Machine-learning estimates, not calculations

[ML-estimated r2SCAN+rVV10] Cr₅B₃(001)/NbIr₃(100): work of separation = 6.62 J/m²
[ML-estimated r2SCAN+rVV10] Pm-3m LaPb3(111) on Im-3m Fe(111): work of separation = 2.27 J/m²
[ML-estimated r2SCAN+rVV10] MgAu(111)/YbIn(111): work of separation = 2.08 J/m²
[ML-estimated r2SCAN+rVV10] Fe(110)/YPt₃(111): work of separation = 3.74 J/m²